Machine-learning estimates for known or invented materials (not calculations):

HgTb₂Ge₄O₁₂ (space group No. 2), at 300 K by ML-r²SCAN -> median group velocity of heat-carrying phonons 2.11 km/s
Mo₂Li₂Se₃ (space group No. 2) by ML-r²SCAN -> energy of cohesion 4.05 eV/atom
Ra2Cu2GaF11 (space group P32) by ML-r²SCAN -> 11 component of the elastic stiffness tensor in Voigt notation 89 GPa
CoNa₃O₂ (space group No. 62) by ML-r²SCAN -> separation of the two highest valence bands in the VBM spin channel 0.000 eV
TbMgGe2 (space group Immm) by ML-r²SCAN -> hyperbolic bandwidth 0.000 eV
Sc3Ti18AlN4O18 (space group Imm2) by ML-r²SCAN -> imaginary part of the interband dielectric function at 3 eV 6.27
Zn₂K₂GeSe₄ (space group No. 13) by ML-r²SCAN -> Poisson's ratio σ 0.277
Li₄Zn₃P₃O₁₂Br (space group No. 99) by ML-r²SCAN -> largest longitudinal piezoelectric voltage constant 44 mV m/N
MgCaSrNP (space group No. 36) by ML-r2SCAN+rVV10 shifted to the HSE06 gap -> optical birefringence at 589 nm 0.086
Zn₂ThCN₄ (space group No. 141), (100) facet, from the bulk band edges by ML-r²SCAN -> electron affinity 2.63 eV
Cu₂Ga₂Y₅ (space group No. 64) by ML-r2SCAN+rVV10 -> cohesive energy including spin-orbit coupling 4.37 eV/atom
Re₂In₃Tb₂C₉ (space group No. 55) by ML-r²SCAN -> 550 nm reflectance 40.5 %
RuBi₂AgO₆ (space group No. 146) by ML-r2SCAN shifted to the HSE06 gap -> refractive index n (λ = 589 nm) 3.32
Na2HfGeTe4 (space group P2/m) by ML-r2SCAN+rVV10 -> hole effective mass along [001] 0.79 m0
C₄H₁₀ClN (space group No. 8) by ML-r2SCAN+rVV10 -> cohesive energy including spin-orbit coupling 4.06 eV/atom
PdRh₅V₆ (space group No. 6) by ML-r²SCAN -> Js 0.010 T